Machine-learning estimates, not calculations

| compound | theory | remark | result |
|---|---|---|---|
| trigonal Sb2Te(0001) on a trigonal V6C5(0001) substrate | ML-predicted r2SCAN+rVV10 | - | work per unit area to separate the interface into two free surfaces 1.4 J m-2 |
| cubic AlP(110) on a rhombohedral Sb2Te3(0001) substrate | ML-predicted r2SCAN+rVV10 | - | work per unit area to separate the interface into two free surfaces 0.3 J m-2 |
| hexagonal Dy(0001) on an α-Ti3AlC2(0001) substrate | ML-predicted r2SCAN+rVV10 | - | work per unit area to separate the interface into two free surfaces 3.1 J m-2 |
| Zr-ended SrZrO3(101) (orthorhombic perovskite type)/Fe(110) interface | ML-predicted r2SCAN+rVV10 | this method failed a lab check: a work of adhesion's change between two substrates | reversible work per unit area to separate the interface into two free surfaces 1.7 J m-2 |
| kagome CoSn(10-10) on a trigonal PtSe2(0001) substrate | ML-predicted r2SCAN+rVV10 | - | work per unit area to separate the interface into two free surfaces 1.3 J m-2 |
| cubic ScAs(100) on a cubic Ge(100) substrate | ML-predicted r2SCAN+rVV10 | this method failed a lab check: work of separation | work per unit area to separate the interface into two free surfaces 1.4 J m-2 |
| cubic FeNi3(100) on a tetragonal Ti2N(111) substrate | ML-predicted r2SCAN+rVV10 | - | work per unit area to separate the interface into two free surfaces 4.7 J m-2 |
| L10 MnPt(101) on a chalcopyrite AgInTe2(001) substrate | ML-predicted r2SCAN+rVV10 | this method failed a lab check: work of separation | work per unit area to separate the interface into two free surfaces 1.4 J m-2 |